Machine-learning estimates, not calculations

Within surrogate HSE06, an interstitial Cu atom with Ag occupying one Hf site as its nearest neighbour in HfO2 in Pca21 (remark: shallow levels aren't counted) is found to have a transition level above valence band (-2/-4) of 5.44 eV.
The Te_C substitutional defect paired with Mg at a site normally held by Si at nearest-neighbour distance in 3C-SiC was studied in estimated HSE06, where its pair binding energy for a Fermi level at mid-gap equals 2.51 eV.